None of the values below was calculated or measured; each is a machine-learned estimate of what the named method would yield. Some random noise has been added.

The ML-HSE06 prediction for the defect-pair binding energy of zircon, ZrSiO4 with Pt at an interstitial site sitting right next to one Cl atom in place of a host O atom (remark: all defects neutral) is 0.7 eV.
ML-r2SCAN+rVV10 predicts the impurity-modified work of separation for Pt(001) on Sr-ended SrHfO3(101) (orthorhombic perovskite structure) with 12.1 atoms of Cl per square nanometre where the two meet (remark: this method failed a lab check: a work of adhesion's change between two substrates) to be 1.43 J/m2.
Question: For the LaZn4/Si(001) interface with In on a host lattice site (remark: an idealized interface), what is the segregation energy (final minus initial energy as the dopant leaves the semiconductor interior for the best interface site) in ML-r2SCAN? Answer: -1.98 eV.
Note on the defect in germanium made by adding the Ti interstitial to the vacancy-centred N2V cluster: interstitial trapping energy (energy before capture minus energy after, neutral charge states throughout) with ML-HSE06 is about 4.4 eV.
Q: What is the ML-r2SCAN bulk-to-interface transfer energy (dopant energy at the best interface site minus that in the semiconductor) for Al at a site normally held by Si at the Si(111) face beneath a layer of Hf3Si2 (remark: an idealized interface)? A: -1.4 eV.
Here the binding energy (drop in energy from two distant neutral defects to one neutral pair) for Br at a site normally held by Se as a nearest neighbour of a single Na atom replacing Mo in monolayer MoSe2 is given by ML-HSE06 as 2.6 eV.
Turning to the 1NN complex of the Bi-on-In substitution with interstitial Na in bixbyite In2O3, the ML-HSE06 pair dissociation energy (energy needed to split the neutral pair into isolated neutral defects) amounts to 0.5 eV.
With exchange and correlation described by ML-HSE06, the attachment energy (one extra neutral interstitial joining a neutral cluster, positive if bound) for an extra S atom between lattice sites held at a monovacancy with four Bi substituted in its first shell in Si (Fd-3m) is 0.2 eV.
Based on ML-r2SCAN+rVV10, the relaxed work of adhesion for Sb(0001) on TaSi2(10-11) (C40 structure) with S impurities at 3.4e14 cm⁻² where the two meet (remark: this method has passed no lab check, and failed one on pairs that react) is estimated at 0.5 J/m2.
Using ML-HSE06, we find that the binding energy for the 1NN complex of F at a site normally held by Ge with one vanadium atom in an interstitial position in germanium (remark: all defects neutral) is about 2.4 eV.
ML-r2SCAN puts the segregation energy (dopant energy at the best interface site minus that inside the semiconductor) for As substituting for Si in the interfacial region of amorphous Sc0.8Y0.2O1.5/Si(001) (remark: an idealized interface; a learned potential made the glass) at about -0.6 eV.
ML-r2SCAN bulk-to-interface segregation energy for Ge on a host lattice site at the boundary between Si(111) and a film of Pb (fcc) (remark: an idealized interface): -0.2 eV.
Method: ML-HSE06; property: complex binding energy (sum of the two neutral formation energies minus that of the neutral pair); structure: Br at a site normally held by Ge with Mn on the Ge sublattice as its nearest neighbour in Ge; value: about 1.96 eV.
Property: segregation energy (minimum dopant energy over interface sites minus its energy within the semiconductor); system: one Cr atom in an interstitial position at the SiGe(001) face beneath a layer of HfGe (FeB type) (remark: an idealized interface); ML-r2SCAN value: -1.80 eV.
Within ML-HSE06, the binding energy (neutral pair relative to its separate neutral parts, positive if bound) for Ag occupying one Al site paired with substitutional Mo on the Al site at nearest-neighbour distance in θ-Al2O3 comes to about 1.6 eV.
The ML-r2SCAN+rVV10 value of the work of separation for Cu(111)/ZnTiO3(0001) (ilmenite structure) with 1.4e15 S atoms per square centimetre between film and substrate (remark: this method failed a lab check: a work of adhesion's change between two substrates) is 0.4 J/m².
